- ordered GaSb₀.₇₅As₀.₂₅ in I-42m, interstitial sulfur atom (Sᵢ): an ML model of the study of a defect (r2SCAN+rVV10, against HSE06's band edges) (remark: further charges may be stable) defect's formation energy in mid-gap, under the growth that favours it 2.4 eV
- Ga2Te5 in I4/m, As on Te's site, in the growth that favours it most: ML-r2SCAN+rVV10 with HSE06 band edges (remark: further charges may be stable) formation energy with Fermi level in mid gap 0.5 eV
- Li3Zn3In4As3P4 in P-1, In vacancy, in the growth that favours it most: ML-r2SCAN+rVV10 with HSE06 band edges (remark: further charges may be stable) formation energy with Fermi level in mid gap 2.0 eV
- Na3Mg2NpS6 in P63mc, Np vacancy, in the growth that favours it most: ML-r2SCAN with HSE06 band edges (remark: further charges may be stable) formation energy with Fermi level in mid gap 2.9 eV
- AgAuTeS3 in P21/m, Ag vacancy, in the growth that favours it most: ML-r2SCAN+rVV10 with HSE06 band edges (remark: further charges may be stable) formation energy with Fermi level in mid gap 0.5 eV
- BaLa2ZnO5 in I4/mcm, N on O's site, in the growth that favours it most: ML-r2SCAN with HSE06 band edges (remark: further charges may be stable) formation energy with Fermi level in mid gap 2.0 eV
- GaInBaF₆ in P3m1, interstitial hydrogen atom (Hᵢ), growth conditions most conducive to defect formation: ML-r2SCAN with HSE06 band edges (remark: further charges may be stable) formation energy with Fermi level in mid gap 1.7 eV
- SrMg2Sb2 in P-3m1, Sb on Mg's site, in the growth that favours it most: ML-r2SCAN with HSE06 band edges (remark: further charges may be stable) formation energy with Fermi level in mid gap 1.7 eV
- AuBiPb₂CaS₅ in Cm, bismuth-site lithium (Li_{Bi}), growth conditions most conducive to defect formation: ML-r2SCAN+rVV10 with HSE06 band edges (remark: further charges may be stable) formation energy with Fermi level in mid gap 0.1 eV
- SnAg₂BaSe₄ in I222, selenium-site sulfur (S_{Se}), growth conditions most conducive to defect formation: ML-r2SCAN+rVV10 with HSE06 band edges (remark: further charges may be stable) formation energy with Fermi level in mid gap 0.2 eV
- CdAg₂GeS₄ in I-42m, missing germanium atom (v_{Ge}), growth conditions most conducive to defect formation: ML-r2SCAN+rVV10 with HSE06 band edges (remark: further charges may be stable) formation energy with Fermi level in mid gap 2.7 eV
- Ga₂MgTeS₆ in C2/c, magnesium antisite on the gallium site (Mg_{Ga}), growth conditions most conducive to defect formation: ML-r2SCAN with HSE06 band edges (remark: further charges may be stable) formation energy with Fermi level in mid gap 0.2 eV
- HfTiO4 in C2/c, interstitial H: an ML model of the study of a defect (r2SCAN, against HSE06's band edges, with one trapped carrier's self-interaction removed) (remark: further charges may be stable) defect's formation energy in mid-gap, under the growth that favours it 0.4 eV
- SrSnP₂O₈ in C2/c, strontium-site sodium (Na_{Sr}), growth conditions most conducive to defect formation: ML-r2SCAN with HSE06 band edges (remark: further charges may be stable) formation energy with Fermi level in mid gap 0.2 eV
- YLa₃O₆ in Ia-3, interstitial hydrogen atom (Hᵢ), growth conditions most conducive to defect formation: ML-r2SCAN with HSE06 band edges (remark: further charges may be stable) formation energy with Fermi level in mid gap 0.5 eV
- Rb3InBi2 in Ibam, interstitial H: an ML model of the study of a defect (r2SCAN+rVV10, against HSE06's band edges) (remark: further charges may be stable) defect's formation energy in mid-gap, under the growth that favours it 1.0 eV